ML-r2SCAN gives Na8Ca3MgB24O44 [C2] an effective hole mass for density of states calculations of 10.9 mₑ.

ML-r2SCAN gives YScRh2Au4 [Amm2] a DOS at EF of 0.427 per eV per atom.

ML-r2SCAN predicts that Fe21SnGe3Ru7 [R-3m] has a σ_abs/V for a small spherical nanoparticle in water at λ = 400–700 nm of 11.9 μm²/μm³.

ML-r2SCAN gives LiAcP4N8 [Pnma] an energy distance from the lowest conduction band to the next of 0.06 eV.

ML-r2SCAN+rVV10 predicts that TaTiSiC2O10 [P-1] has a mass density of 4.11 g cm⁻³.

ML-r2SCAN gives Cd2P3H [C2/c] a hole polaron effective mass of 0.48 mₑ.

ML-r2SCAN with HSE06 band edges gives Ti vacancy in Ac2Ti2SiO9 [C2/m] (in the growth that favours it most) (remark: further charges may be stable) a defect formation energy at the valence band maximum (q = +2) of 3.40 eV.

ML-r2SCAN predicts that AlZnAg4As3Au2S9 [P222] has an estimated aV (lowest direct gap) of 1.02 eV.